Surrogate-model predictions

With surrogate r2SCAN+rVV10, we obtain for Zr2InN(0001) (P63/mmc) deposited on Nb2O5(100) (C2/c) (remark: this method failed a lab check: work of separation) a work of separation of 4.35 J/m².
With surrogate r2SCAN+rVV10, we obtain for Im-3m W(110) on Pnma GdScO3(001) (remark: this method failed a lab check: work of separation) a work of separation of 2.67 J/m².
Calculations on ScRh3(100) (Pm-3m) deposited on LaAsTe(001) (Pnma) with surrogate r2SCAN+rVV10 (remark: this method failed a lab check: work of separation) yield a work of separation of 2.33 J/m².
With surrogate r2SCAN+rVV10, we obtain for P-62m TaN(11-20) on Cmcm LaRh(010) a work of separation of 2.25 J/m².
Calculations on HoMg(100) (Pm-3m) deposited on Ru(0001) (P63/mmc) with surrogate r2SCAN+rVV10 yield a work of separation of 3.62 J/m².
With surrogate r2SCAN+rVV10, we obtain for Nb2C(011) (Pnma) deposited on NiSi2(110) (Fm-3m) a work of separation of 2.59 J/m².
With surrogate r2SCAN+rVV10, we obtain for Co(0001) (P63/mmc) deposited on TiIr3(111) (Pm-3m) a work of separation of 4.61 J/m².
With surrogate r2SCAN+rVV10, we obtain for Zr-terminated CaZrO3(010) covered by Pd(111) (remark: this method failed a lab check: a work of adhesion's change between two substrates) a work of separation of 1.49 J/m².
Calculations on I4/mcm TiSb2(110) on Fm-3m Li2O(111) with surrogate r2SCAN+rVV10 (remark: this method failed a lab check: work of separation) yield a work of separation of 0.45 J/m².
With surrogate r2SCAN+rVV10, we obtain for I4/mcm W5Si3(101) on I4/mcm Mo2B(211) a work of separation of 4.85 J/m².
Calculations on Co2Al9(001) (P21/c) deposited on ZrSi(010) (Cmcm) with surrogate r2SCAN+rVV10 yield a work of separation of 3.53 J/m².
Calculations on I4/mcm Zr2Si(001) on P-4m2 HgCdTe2(001) [zincblende (100)] with surrogate r2SCAN+rVV10 (remark: this method failed a lab check: work of separation) yield a work of separation of 2.19 J/m².
Calculations on FePt(001) (P4/mmm) deposited on Co2FeAl(100) (Fm-3m) with surrogate r2SCAN+rVV10 yield a work of separation of 5.89 J/m².
With surrogate r2SCAN+rVV10, we obtain for Nb(110) (Im-3m) deposited on DyH2(110) (Fm-3m) a work of separation of 2.18 J/m².
With surrogate r2SCAN+rVV10, we obtain for Nb-terminated Nb2AlC(0001) covered by Rh(001) (remark: this method has passed no lab check, and failed one on pairs that react) a work of separation of 6.5 J/m².
With surrogate r2SCAN+rVV10, we obtain for Al2SiO5(001) covered by Cu(111) (remark: this method failed a lab check: a work of adhesion's change between two substrates) a work of separation of 0.79 J/m².
With surrogate r2SCAN+rVV10, we obtain for CaGa4O7(100) (C2/c) deposited on Te2O5(001) (P21) a work of separation of 1.11 J/m².
With surrogate r2SCAN+rVV10, we obtain for HoMg(110) (Pm-3m) deposited on TaN(100) (Fm-3m) a work of separation of 2.61 J/m².
Calculations on YB6(111) covered by Ni(111) with surrogate r2SCAN+rVV10 (remark: this method has passed no lab check, and failed one on pairs that react) yield a work of separation of 3.14 J/m².
Calculations on AuSn(0001) (P63/mmc) deposited on TiTe2(0001) (P-3m1) with surrogate r2SCAN+rVV10 yield a work of separation of 0.89 J/m².
With surrogate r2SCAN+rVV10, we obtain for Cu6Sn5(001) (C2/c) deposited on Nb3Pt(100) (Pm-3n) a work of separation of 3.42 J/m².
Calculations on KHoS2(0001) (R-3m) deposited on Rb2PtCl6(111) (Fm-3m) with surrogate r2SCAN+rVV10 yield a work of separation of 0.39 J/m².
With surrogate r2SCAN+rVV10, we obtain for ZrMo2(110) (Fd-3m) deposited on Si2N2O(100) (Cmc21) (remark: this method failed a lab check: work of separation) a work of separation of 3.69 J/m².
Calculations on P4/mmm FeNi(001) on R-3m KNdS2(0001) with surrogate r2SCAN+rVV10 (remark: this method failed a lab check: work of separation) yield a work of separation of 0.35 J/m².
With surrogate r2SCAN+rVV10, we obtain for polar orthorhombic hafnia-type HfO2(100) covered by Sr(111) (remark: this method failed a lab check: a work of adhesion's change between two substrates) a work of separation of 1.36 J/m².
Calculations on P63/mmc MnAs(10-10) on Pnma SrH2(100) with surrogate r2SCAN+rVV10 (remark: this method failed a lab check: work of separation) yield a work of separation of 1.01 J/m².
Calculations on CuAu3(110) (Pm-3m) deposited on V3Si(100) (Pm-3n) with surrogate r2SCAN+rVV10 yield a work of separation of 3.59 J/m².
With surrogate r2SCAN+rVV10, we obtain for Ni(111) (Fm-3m) deposited on InAs(110) (F-43m) (remark: this method failed a lab check: work of separation) a work of separation of 2.06 J/m².
With surrogate r2SCAN+rVV10, we obtain for ZrRh3(100) (Pm-3m) deposited on Cu3Au(110) (Pm-3m) a work of separation of 3.87 J/m².
Calculations on F-43m AlP(110) on Pm-3m Na3OCl(110) with surrogate r2SCAN+rVV10 yield a work of separation of 0.88 J/m².
Calculations on I-4 Zr3Te(100) on P63/mmc Mg(0001) with surrogate r2SCAN+rVV10 yield a work of separation of 1.7 J/m².
With surrogate r2SCAN+rVV10, we obtain for PdHg(101) (P4/mmm) deposited on ScB2(10-11) (P6/mmm) a work of separation of 2.35 J/m².